Surrogate-model predictions for possibly hypothetical materials:

With ML-r2SCAN, we obtain for gallium(I) oxide (P4/nmm) a bulk modulus K of 73 GPa.
With ML-HSE06 + SOC, we obtain for an InₓGa₁₋ₓAs (x = 0.1875)/AlAs heterostructure, pseudomorphic on GaSb(001) (remark: this method failed a lab check) a valence band offset E_v(In₀.₁₈₇₅Ga₀.₈₁₂₅As) − E_v(AlAs) of 0.47 eV.